About these data: all values are estimated by a machine-learned model of the named method and are neither calculated nor measured. Some random noise has been added.

As for a pair of adjacent defects in SiGe, ordered as zinc blende (the real alloy is random) comprising Mn substituting for Ge and an extra Pd atom between lattice sites, the defect-pair binding energy (all species neutral, positive for attraction) with surrogate HSE06 comes out at 1.8 eV.
The defect binding energy (pair and separate parts all uncharged, positive means bound) that surrogate HSE06 assigns to the Pd_Si substitutional defect and a substitutional Nb atom on neighbouring sites in silicon is about 2.1 eV.
We consider the Ti interstitial bound to a monovacancy with four Sb substituted in its first shell in Ge, for which the surrogate HSE06 capture energy (drop in energy on adding one neutral interstitial to the neutral cluster) is about 1.4 eV.
[surrogate HSE06] The binding energy for Sr on the Si sublattice next to the F_i defect in Si (Fd-3m) (remark: all defects neutral) is 2.2 eV.
For a cluster of one Te substituted next to a vacancy in germanium after capturing the C interstitial (remark: all defects neutral), surrogate HSE06 gives the interstitial-to-cluster binding energy as 3.38 eV.
Question: For a vacant Ge site and Fe at a site normally held by Si side by side in SiGe, what is the binding energy (drop in energy from two distant neutral defects to one neutral pair) in surrogate HSE06? Answer: 2.0 eV.
For reference, the surrogate HSE06 neutral complex binding energy for a single Ga atom replacing Si paired with an extra Al atom between lattice sites at nearest-neighbour distance in SiGe (F-43m) is 1.61 eV.
With surrogate HSE06, the defect-pair binding energy for substitutional Li on the Si site and a single Sc atom replacing Si side by side in Si (Fd-3m) (remark: all defects neutral) is 2.90 eV.
For germanium containing the F_i defect attached to the dopant-decorated vacancy Se3V (remark: all defects neutral), the binding energy of the added interstitial at the surrogate HSE06 level of theory is 2.01 eV.
Based on surrogate HSE06, the association energy (energy released on pairing, with all species neutral) for the 1NN complex of Sr on a host lattice site with the Mn_i defect in Ge (Fd-3m) is estimated at about 2.2 eV.
In surrogate HSE06, the sequential binding energy (energy with which the preformed neutral cluster holds one further neutral interstitial) associated with the defect in germanium made by adding the Na_i defect to a vacant site bordered by four In in substitutional positions is about 0.94 eV.
Within the surrogate HSE06 approximation, the neutral-pair binding energy (positive when the pair is more stable than its separate neutral parts) for one Sb atom in place of a host Ge atom adjacent to Ag substituting for Si in SiGe, ordered as zinc blende (the real alloy is random) takes the value about 1.0 eV.
